Output of a DFT surrogate for materials that may not exist (not first-principles results)

ML-r2SCAN+D3 run on amorphous As10Ga11Te79 (remark: a learned potential made the glass) finished: predicted gap without tail states = 0.90 eV
ML-r2SCAN+rVV10 run on amorphous Hf27Si4.1Al2.7O66.2 (remark: a learned potential made the glass) finished: density = 8.24 g/cm³
ML-r2SCAN with HSE06 band edges run on Mo2B contact to GaAs (110) (remark: this method failed a lab check) finished: electron barrier = 0.47 eV
ML-G0W0 with spin-orbit coupling run on HfNi3Sn3GeO13 (P-1, no. 2) finished: predicted band gap = 3.12 eV
ML-r2SCAN meta-GGA run on CoNbB glass (atomic ratio Co:Nb:B = 71:7:22) (remark: a learned potential made the glass) finished: formation energy = 0.00 eV/atom
ML-r2SCAN+rVV10 run on Sc16C6SO (Cm) finished: bulk modulus = 88 GPa
ML-r2SCAN+rVV10 run on amorphous Hf24.3Al6.5Sr5.4O63.8 (remark: a learned potential made the glass) finished: formation energy = -3.61 eV/atom
ML-r2SCAN meta-GGA run on Ag alloyed with Se (T = 800 K) finished: free energy of segregation to grain boundaries = -0.31 eV